Rough figures, taken from calculations and perturbed at random.

Question: For a Li interstitial defect neighboring Zr incorporated on the Si sublattice (Li(i)–Zr(Si)) in low quartz (silicon(IV) oxide), what is the binding energy (positive if they attract) (between neutral defects) in approximate HSE06? Answer: 1.28 eV.
Modelling a Ga monovacancy neighboring Al incorporated on the Ga sublattice (VGa–AlGa) in monoclinic indium gallium zinc oxide (No. 10, ordered alloy structure) (remark: the host may rearrange around Al_Ga–v_Ga(0); Al_Ga–v_Ga can rearrange into a lower defect; the host may rearrange around v_Ga(0); v_Ga can rearrange into a lower defect) with approximate HSE06, one finds that the binding energy (positive if they attract) (between neutral defects) is about 0.02 eV.
The approximate HSE06 value of the binding energy (positive if they attract) (between neutral defects) for Sn incorporated on the Ga sublattice neighboring Sc incorporated on the Ga sublattice (SnGa–ScGa) in alpha-gallium mononitride is -0.1 eV.
Q: What is the approximate HSE06 binding energy (positive if they attract) (between neutral defects) for an Al monovacancy neighboring Si incorporated on the Al sublattice (VAl–SiAl) in θ-aluminum(III) oxide (No. 12) (remark: the host may rearrange around Si_Al–v_Al(0))? A: about 5.31 eV.
The value we adopt for the approximate HSE06 binding energy (positive if they attract) (between neutral defects) of La incorporated on the Al sublattice neighboring Ge incorporated on the Al sublattice (LaAl–GeAl) in sapphire (aluminum(III) oxide) is about 0.00 eV.
Modelling Si incorporated on the Al sublattice neighboring Li incorporated on the Al sublattice (SiAl–LiAl) in wurtzite aluminium nitride (No. 186) with approximate HSE06, one finds that the binding energy (positive if they attract) (between neutral defects) is 5.9 eV.
Density functional theory with approximate HSE06 puts the binding energy (positive if they attract) (between neutral defects) for K on Sn's site next to a vacancy of Sn in α-SnO (P4/nmm) at about 0.0 eV.
The approximate HSE06 result for the binding energy (positive if they attract) (between neutral defects) of Zn on Ga's site next to interstitial Li in β-Ga2O3 (C2/m) is 3.93 eV.
The approximate HSE06 prediction for the binding energy (positive if they attract) (between neutral defects) of In incorporated on the Hf sublattice neighboring C incorporated on the O sublattice (InHf–CO) in monoclinic hafnium(IV) oxide is about 3.3 eV.
Based on approximate HSE06, the binding energy (positive if they attract) (between neutral defects) for Mg on Hf's site next to Ti on Hf's site in HfO2 (Pca21) (remark: the host may rearrange around Mg_Hf–Ti_Hf(0); the host may rearrange around Mg_Hf(0)) is estimated at 0.77 eV.
Method: approximate HSE06; property: binding energy (positive if they attract) (between neutral defects); structure: P incorporated on the Si sublattice neighboring Cl incorporated on the C sublattice (PSi–ClC) in 4H-carborundum; value: 1.7 eV.
The binding energy (positive if they attract) (between neutral defects) obtained with approximate HSE06 for As on Si's site next to a vacancy of Si in alpha-quartz SiO2 (P3221) is 2.8 eV.
The table lists the approximate HSE06 binding energy (positive if they attract) (between neutral defects) for a C substitutional neighboring an Al substitutional (CGe–AlGe) in diamond-cubic germanium as about 0.47 eV.
For Zn incorporated on the Ga sublattice neighboring Mg incorporated on the Ga sublattice (ZnGa–MgGa) in α-gallium mononitride, approximate HSE06 gives the binding energy (positive if they attract) (between neutral defects) as -0.5 eV.
Method: approximate HSE06; property: binding energy (positive if they attract) (between neutral defects); structure: F on O's site next to a vacancy of La in rhombohedral LaAlO3 (R-3c); value: about 5.75 eV.
The predicted binding energy (positive if they attract) (between neutral defects) for Sc on Hf's site next to a vacancy of O in HfO2 (Pca21), using approximate HSE06, is about 3.25 eV.
The entry for In on Hf's site next to La on Hf's site in monoclinic HfO2 (P21/c) (remark: the host may rearrange around In_Hf–La_Hf(0)) records the approximate HSE06 binding energy (positive if they attract) (between neutral defects) as 1.14 eV.
This section concerns a Ca monovacancy neighboring Y incorporated on the Ca sublattice (VCa–YCa) in alpha-calcium difluoride (remark: the host may rearrange around v_Ca(0)), whose binding energy (positive if they attract) (between neutral defects) in approximate HSE06 is 7.82 eV.
